Estimated by a model fitted to DFT

At the surrogate r²SCAN+rVV10 level, Pm-3m YbIn(100) on P4/nmm BiOF(001) (remark: this method failed a lab check: work of separation) shows a work of separation per unit area of 1.34 J/m^2.
At the surrogate r²SCAN+rVV10 level, a Cu(110) [Fm-3m]/HfS₃(001) [P2₁/m] junction (remark: this method failed a lab check: work of separation) shows a work of separation per unit area of 1.41 J/m^2.
According to surrogate r²SCAN+rVV10, a NbPd₃(112) [I4/mmm]/AlInN₂(010) [Pmc2₁] [wurtzite (10-10)] junction (remark: this method failed a lab check: work of separation) has a work of separation per unit area of 3.41 J/m^2.
At the surrogate r²SCAN+rVV10 level, Ce(111) on top of TaSi₂(11−21) (C40 type) (remark: this method has passed no lab check, and failed one on pairs that react) shows an interface separation energy of 3.06 J/m^2.
At the surrogate r²SCAN+rVV10 level, a Pt₃Ge₂(001) [Pnma]/Li₂Se(111) [Fm-3m] junction (remark: this method failed a lab check: work of separation) shows a work of separation per unit area of 0.56 J/m^2.
At the surrogate r²SCAN+rVV10 level, a CaMg₂N₂(0001) [P-3m1]/Ca₂Pt₃O₈(0001) [R-3m] junction shows a work of separation per unit area of 1.42 J/m^2.
According to surrogate r²SCAN+rVV10, a Ba₂ZnBi₂(010) [Ibam]/LiTa₃O₈(110) [C2/c] junction has a work of separation per unit area of 0.73 J/m^2.
According to surrogate r²SCAN+rVV10, a KN₃(112) [I4/mcm]/MgMoO₄(110) [C2/m] junction has a work of separation per unit area of 0.47 J/m^2.
At the surrogate r²SCAN+rVV10 level, I-43d Bi4Si3O12(110) on Fm-3m Cs2ZrCl6(110) shows a work of separation per unit area of 0.24 J/m^2.
At the surrogate r²SCAN+rVV10 level, Pnma HfSi(210) on Pca21 ZrO2(100) (remark: this method failed a lab check: work of separation) shows a work of separation per unit area of 1.8 J/m^2.
At the surrogate r²SCAN+rVV10 level, a TiSi₂(010) [Cmcm]/ScN(100) [Fm-3m] junction (remark: this method failed a lab check: work of separation) shows a work of separation per unit area of 1.84 J/m^2.
At the surrogate r²SCAN+rVV10 level, a GdSb(100) [Fm-3m]/RbN₃(112) [I4/mcm] junction (remark: this method failed a lab check: work of separation) shows a work of separation per unit area of 0.79 J/m^2.